ML estimates (not simulated directly)

According to ML-r²SCAN, Si27.5Sr8.7O63.8 glass (remark: a learned potential made the glass) has a predicted gap with tail states of 4.3 eV.
According to ML-r²SCAN, monoclinic uranium nitride (U3N5) (space group C2/c) has a shear modulus of 84 GPa.
At the ML-r²SCAN with HSE06 band edges level, PtBi on AlN(0001) (remark: this method failed a lab check) shows an electron barrier of 2.8 eV.
According to ML-r²SCAN with HSE06 band edges, AuGa on InP(110) (remark: this method failed a lab check) has an electron barrier of 0.5 eV.
According to ML-r²SCAN with HSE06's shift, germanium-selenium-sulfur glass (55 at.% Ge, 13 at.% Se and 32 at.% S) (remark: a learned potential made the glass; this method failed a lab check) has a predicted Tauc gap of 0.7 eV.
At the ML-r²SCAN with HSE06 band edges level, YIr2 on SiGe(001) (remark: this method failed a lab check) shows an electron barrier of 0.6 eV.
According to ML-r²SCAN+rVV10, the (331) surface of Be4TeSe3 (space group P-43m) has a surface energy of 0.9 J/m².
According to ML-r²SCAN+rVV10 with HSE06 band edges, the 1T-PtTe2(0001)/cubic InAs(110) contact (remark: this method failed a lab check) has an electron barrier of -0.3 eV.
According to ML-r²SCAN, orthorhombic NbAl2Sr intermetallic (space group Cmcm) has a formation energy of -0.2 eV per atom.
According to ML-r²SCAN, O-doped Ni at 550 K has a free energy of segregation to grain boundaries of -1.3 eV.
At the ML-r²SCAN level, NbB on 4H-SiC(000-1) shows an interface energy of 2.8 J/m².
According to ML-r²SCAN+rVV10, P63/mmc Mg(10-10) on P-31m Ta2N(0001), fit 2 (remark: this method failed a lab check) has a work of separation of 3.0 J/m².